Estimates for ideal, clean interfaces

formula	functional	remark	result
CuS₂(100) (Pa-3)/PdS₂(001) (Pbca) junction	ML-predicted r2SCAN+rVV10	this method failed a lab check: work of separation	work of interfacial separation 0.4 J/m^2
HfRu(111) (Pm-3m)/K₂Te(111) (Fm-3m) junction	ML-predicted r2SCAN+rVV10	this method failed a lab check: work of separation	work of interfacial separation 1 J/m^2
Li(110) bonded to TiN(001)	ML-predicted r2SCAN+rVV10	this method has passed no lab check, and failed one on pairs that react	work of separation (WoS) 1.5 J/m^2
Cu₃Al(100) (Pmmn)/PtAl(110) (P2₁3) junction	ML-predicted r2SCAN+rVV10	-	work of interfacial separation 3 J/m^2
Al(111) on NaTaO3(120) (orthorhombic perovskite structure)	ML-predicted r2SCAN+rVV10	this method failed a lab check: a work of adhesion's change between two substrates	work of separation (WoS) 0.9 J/m^2
TmTl(110) (Pm-3m)/CaCO₃(10-11) (R-3c) junction	ML-predicted r2SCAN+rVV10	this method failed a lab check: work of separation	work of interfacial separation 1.1 J/m^2
InGaAs₂(100) (P-4m2) [zincblende (110)]/ZnCl₂(010) (Pna2₁) junction	ML-predicted r2SCAN+rVV10	-	work of interfacial separation 0.6 J/m^2
Im-3m Fe(111) on Pm-3m TmTl(111)	ML-predicted r2SCAN+rVV10	-	work of interfacial separation 3 J/m^2
V₃B₂(100) (P4/mbm)/Nb₂C(100) (Pnma) junction	ML-predicted r2SCAN+rVV10	-	work of interfacial separation 5.3 J/m^2
R-3m Y2C(0001) on I4/mmm TiGa3(112)	ML-predicted r2SCAN+rVV10	-	work of interfacial separation 2.5 J/m^2
Ba₅Ta₄O₁₅(0001) (P-3m1)/SrZnO₂(001) (Pnma) junction	ML-predicted r2SCAN+rVV10	-	work of interfacial separation 0.7 J/m^2
Be(0001) bonded to Sr-ended SrVO₃(001)	ML-predicted r2SCAN+rVV10	this method has passed no lab check, and failed one on pairs that react	work of separation (WoS) 1.1 J/m^2
In(101) (I4/mmm)/Zr₂Ni(101) (I4/mcm) junction	ML-predicted r2SCAN+rVV10	-	work of interfacial separation 2.6 J/m^2
NdTe(100) (Fm-3m)/FePt(001) (P4/mmm) junction	ML-predicted r2SCAN+rVV10	-	work of interfacial separation 2.4 J/m^2
KCl(100) (Fm-3m)/PbBr₂(100) (Pnma) junction	ML-predicted r2SCAN+rVV10	-	work of interfacial separation 0.2 J/m^2
CoPt(101) (P4/mmm)/FePd(001) (P4/mmm) junction	ML-predicted r2SCAN+rVV10	-	work of interfacial separation 4.7 J/m^2
Co₂AlSi₂(0001) (P-3m1)/TaS₂(0001) (P6₃/mmc) junction	ML-predicted r2SCAN+rVV10	-	work of interfacial separation 1 J/m^2
HfC(100) (Fm-3m)/BAs(111)A (F-43m) junction	ML-predicted r2SCAN+rVV10	this method failed a lab check: work of separation	work of interfacial separation 2.2 J/m^2
ScPt₃(111) (Pm-3m)/LaZn₅(0001) (P6/mmm) junction	ML-predicted r2SCAN+rVV10	-	work of interfacial separation 3.6 J/m^2
Pnma NiSi(111) on P-6m2 TaN(10-11)	ML-predicted r2SCAN+rVV10	-	work of interfacial separation 4 J/m^2
Al₃Sc(111) bonded to corundum-type Al₂O₃(11−20)	ML-predicted r2SCAN+rVV10	this method failed a lab check: a work of adhesion's change between two substrates	work of separation (WoS) 1.3 J/m^2
Cr₃C(010) (Pnma)/Ta₂Te₃(20-1) (C2/m) junction	ML-predicted r2SCAN+rVV10	-	work of interfacial separation 2 J/m^2
LaZn₅(0001) (P6/mmm)/Te₂O₅(001) (P2₁) junction	ML-predicted r2SCAN+rVV10	this method failed a lab check: work of separation	work of interfacial separation 1.4 J/m^2
Fd-3m LuIr2(110) on P63/mmc LiO(11-20)	ML-predicted r2SCAN+rVV10	this method failed a lab check: work of separation	work of interfacial separation 3.9 J/m^2